Machine-learning estimates (not first-principles results):

## Sc8TiGa3Ir12 (space group Im-3m)
ML-DFT (r2SCAN) results
predicted band gap: 0.00 eV

## trigonal SrLaPt2As2 (space group No. 164)
ML-DFT (r2SCAN) results
energy of formation: -1.34 eV per atom

## amorphous 88ZrO2-12SrO (mol%)
ML-r2SCAN+rVV10 results
remark: a learned potential made the glass
Young's modulus: 125 GPa

## monoclinic Cs2KCo(CN)6 (space group No. 14)
ML-DFT (r2SCAN) results
shear modulus: 5.9 GPa

## amorphous 87ZnO-8.7In2O3-4.3MgO (mol%)
ML-r2SCAN+rVV10 results
remark: a learned potential made the glass
Young's modulus: 94 GPa

## cubic In4AsP3 (space group No. 215), Ni replacing P (NiP), at the allowed chemical potentials that minimize its formation energy
ML-r2SCAN+rVV10 with HSE06 band edges results
remark: further charges may be stable
formation energy with Fermi level in mid gap: 2.14 eV

## Pd2As contact on Ge(110)
ML-r2SCAN with HSE06 band edges results
remark: this method failed a lab check
electron barrier: 0.63 eV

## trigonal Sr21OSe6S8F12 (space group No. 162), (2-1-14) slab
ML-RPBE results
adsorption energy of N by RPBE: 1.51 eV